Surrogate-model predictions

1. Pbca HfO2(010) on R-3m BaTiF6(10-10): surrogate r2SCAN+rVV10 work of separation 1.5 J/m2
2. Fd-3m ZrW2 (111) on a P-31m SrSb2O6 (11-20) substrate: surrogate r2SCAN+rVV10 (remark: this method failed a lab check: work of separation) work of separation 4.48 J/m2
3. P63/mcm Zr5Ge3 (10-10) on a P63/mcm Hf5Si3 (10-10) substrate: surrogate r2SCAN+rVV10 work of separation 4.81 J/m2
4. Pm-3m Ti3InN(110) on Fm-3m ScB12(110): surrogate r2SCAN+rVV10 work of separation 5.66 J/m2
5. R3m NiS (02-21) on an I-4 Zr3Te (110) substrate: surrogate r2SCAN+rVV10 work of separation 4.54 J/m2
6. I-43m Pd16S7 (110) on a Fm-3m Na2S (110) substrate: surrogate r2SCAN+rVV10 (remark: this method failed a lab check: work of separation) work of separation 1.21 J/m2
7. Pbam Ru5Si3 (010) on an Imma BaAg2 (011) substrate: surrogate r2SCAN+rVV10 work of separation 2.12 J/m2
8. Pm-3m SrTl (110) on an I-43d Y2C3 (110) substrate: surrogate r2SCAN+rVV10 work of separation 1.59 J/m2
9. P63/mmc Re (10-11) on an I-4 Cu2ZnSnSe4 (100) substrate: surrogate r2SCAN+rVV10 (remark: this method failed a lab check: work of separation) work of separation 2.85 J/m2
10. P63/mmc Hf3Al3C5 (0001) on a R-3m Pt3Te4 (0001) substrate: surrogate r2SCAN+rVV10 work of separation 1.47 J/m2
11. R-3m PdCoO2 (01-12) on an I4/mmm SnF4 (001) substrate: surrogate r2SCAN+rVV10 (remark: this method failed a lab check: work of separation) work of separation 0.53 J/m2
12. Sn (100)/S-ended Ti2SC (0001) interface: surrogate r2SCAN+rVV10 (remark: this method has passed no lab check, and failed one on pairs that react) work of separation 1.09 J/m2
13. P63/mmc Re (10-10) on a P4/mmm NbIr (100) substrate: surrogate r2SCAN+rVV10 work of separation 5 J/m2
14. Pd (001)/Ta2O5 (111) interface: surrogate r2SCAN+rVV10 (remark: this method failed a lab check: a work of adhesion's change between two substrates) work of separation 1.11 J/m2
15. Im-3m Nb(110) on P63/mmc Ti3Al(20-21): surrogate r2SCAN+rVV10 work of separation 4 J/m2
16. Fm-3m PtSn2 (110) on a R-3m PdCoO2 (01-12) substrate: surrogate r2SCAN+rVV10 work of separation 1.44 J/m2
17. Fm-3m Ag (100) on a Pnnm CuSe2 (010) substrate: surrogate r2SCAN+rVV10 work of separation 1.1 J/m2
18. Fd-3m LaPt2 (100) on a Fm-3m Au (100) substrate: surrogate r2SCAN+rVV10 work of separation 3.1 J/m2
19. Fm-3m Co2MnGa (110) on a R-3c AlF3 (11-20) substrate: surrogate r2SCAN+rVV10 (remark: this method failed a lab check: work of separation) work of separation 0.59 J/m2
20. R-3m PtCoO2 (01-12) on an I4/mmm TaNi2 (001) substrate: surrogate r2SCAN+rVV10 work of separation 2.99 J/m2
21. P63/mmc Tm (10-10) on a Pnma IrGe (011) substrate: surrogate r2SCAN+rVV10 work of separation 4.32 J/m2
22. Pnma CoB (210) on a F-43m AlAs (100) substrate: surrogate r2SCAN+rVV10 (remark: this method failed a lab check: work of separation) work of separation 2.13 J/m2
23. C2/c Nb2O5 (100) on a P4/mmm Ca3BN3 (110) substrate: surrogate r2SCAN+rVV10 work of separation 1.57 J/m2
24. Ir (111)/WSi2 (001) interface: surrogate r2SCAN+rVV10 (remark: this method has passed no lab check, and failed one on pairs that react) work of separation 4.69 J/m2